Wherever a method is named below, the value is a machine-learned estimate of what it would give, not a calculation or measurement. Some random noise has been added.

ML-DFT-HSE06 | the complex formed when an interstitial boron atom joins a vacancy whose nearest neighbours include two P in diamond-cubic Ge (Fd-3m) (remark: all defects neutral) | interstitial trapping energy | 4.95 eV
Estimated segregation energy (negative when the best interface site is more stable than a site inside the semiconductor) for the LaSi2/SiGe(001) heterointerface hosting a single boron interstitial (remark: an idealized interface) (ML-DFT-r2SCAN): about -3.4 eV.
The predicted pairing energy (neutral pair from neutral constituents, isolated defects minus complex) for Au on Si's site next to interstitial B in α-quartz SiO2 (P3221), using ML-DFT-HSE06, is about 8.6 eV.
The pair binding energy (neutral defects, energy released on pairing) that ML-DFT-HSE06 assigns to a nearest-neighbor Clᵢ–Be_{Zr} pair in ZrSiO₄ (zirconium silicate) (I4₁/amd, #141) is 4.5 eV.
Entry for Pt on Ti's site next to Te on O's site in rutile TiO2 (P42/mnm): ML-DFT-HSE06 binding energy (positive if they attract) (between neutral defects) = about 1.7 eV.
Q: What is the ML-DFT-HSE06 pairing energy (positive if bound) for neutral defects for the complex formed by vanadium at an interstitial site and Pt at an interstitial site in GaSb-I? A: about 1.0 eV.
What does ML-DFT-HSE06 give for the binding energy of the complex (energy cost of separating the pair) for neutral defects of the complex formed by zinc at a substitutional site and strontium at a substitutional site in α-Ge? about 1.9 eV.
ML-DFT-r2SCAN puts the segregation energy (best interface site versus semiconductor bulk, negative values favour pile-up) for scandium at an interstitial site at the boundary between Si(110) and a film of NbIr (remark: an idealized interface) at about -2.5 eV.
Using ML-DFT-HSE06, we find that the E_bind for neutral pair from neutral constituents (positive = bound) for a H_i-Mo_Ga pair in GaSb is 1.04 eV.
Modelling As on Si's site next to interstitial Zr in zinc-blende SiGe (F-43m, an ordered alloy) with ML-DFT-HSE06, one finds that the E_bind for neutral pair from neutral constituents (energy cost of separating the pair) is 0.82 eV.
Note on nitrogen at an interstitial site where Y (hcp) meets Si(111) (remark: an idealized interface): dopant segregation energy (positive if the dopant prefers the semiconductor interior to every interface site) with ML-DFT-r2SCAN is -3.06 eV.
The ML-DFT-r2SCAN number for the segregation energy (best interface site versus semiconductor bulk, negative values favour pile-up) of the a-Ta0.8B0.2O2.3/Si3Ge(001) interface with a single palladium interstitial (remark: an idealized interface; a learned potential made the glass) is -0.3 eV.
In the case of a defect pair of a substitutional Nb impurity at the Si site and a substitutional W impurity at the Si site (Nb(Si)–W(Si)) in zincblende Si₀.₅Ge₀.₅ (F4̄3m, ordered alloy), the binding energy (positive if they attract) (between neutral defects) from ML-DFT-HSE06 is 1.94 eV.
